HfIr2Pt2TiZn2 (space group P-4m2, no. 115); ML-r2SCAN meta-GGA; cohesive energy: 5.8 eV/atom
B2CoIr5Sb2 (space group P4/mbm, no. 127); ML-r2SCAN meta-GGA; cohesive energy: 5.8 eV/atom
P3RuZr4 (space group Pm-3m, no. 221); ML-r2SCAN meta-GGA; cohesive energy: 6.1 eV/atom
La5Te2Zn (space group Pbam, no. 55); ML-r²SCAN+rVV10; cohesive energy: 4.5 eV/atom